Estimates for ideal, clean interfaces

compound  theory  remark  W_sep [J/m²]
Ta (110)/B-terminated Mo₂B (001)  ML-r2SCAN+rVV10  this method has passed no lab check, and failed one on pairs that react  5.58
cubic HfC (100)/C15 YRh₂ (100) interface  ML-r2SCAN+rVV10  -  2.74
Chevrel-phase Mo₃Te₄ (011̄2)/fcc Al (111) interface  ML-r2SCAN+rVV10  -  0.64
AlB2-type YSi₂ (101̄0)/fcc Al (100) interface  ML-r2SCAN+rVV10  -  2.1
P6/mmm ZrB2(11-20) on P63/mmc C(0001)  ML-r2SCAN+rVV10  -  0.75
zinc-blende AlSb (110)/cubic Mg₂Ge (110) interface  ML-r2SCAN+rVV10  -  1.57
Fm-3m TiC(100) on Fm-3m Li3Sb(110)  ML-r2SCAN+rVV10  this method failed a lab check: work of separation  1.03
orthorhombic Nb₅B₆ (010)/monoclinic BiVO₄ (010) interface  ML-r2SCAN+rVV10  this method failed a lab check: work of separation  2.51